Approximate values from a learned model

When C15H15MoO2 (space group P-1) is calculated with ML-r2SCAN+rVV10, the estimated least direct gap is 2.02 eV.

We ran ML-r2SCAN+rVV10 on Sr3Th2ZrP6 (space group C2/m) and found that its estimated least direct gap is 0.70 eV.